Estimated by a model fitted to DFT

formula; symmetry; case; functional; migration barrier [eV]
Al2O3; R-3c, No. 167; diffusion of oxygen-site arsenic via oxygen vacancies, corundum, triply positive; surrogate r2SCAN; 2.57
ZrO2; P42/nmc, No. 137; interstitial carbon (C_i) diffusion, tetragonal, net charge +4; ML-estimated r2SCAN; 1.44
Ge; Fd-3m, No. 227; interstitial ruthenium (Ru_i) diffusion, diamond-cubic, net charge 0; ML-HSE06; 0.76
GaN; P63mc, No. 186; diffusion of gallium-site potassium via gallium vacancies, wurtzite, net charge -5; surrogate r2SCAN; 2.49